Surrogate-model predictions

We ran ML-HSE06 on Sb on Si's site next to Sb on Si's site in 4H-SiC in P63mc and found that its binding energy (positive if they attract) (between neutral defects) is -0.3 eV. When $\mathrm{Sn_{Hf}}$–$\mathrm{Be_{i}}$ in monoclinic hafnium oxide in P2$_{1}$/c is calculated with ML-estimated HSE06, the binding energy (positive if they attract) (Sn_Hf(0) + Be_i(+2) → Sn_Hf–Be_i(+2)) is 0.22 eV.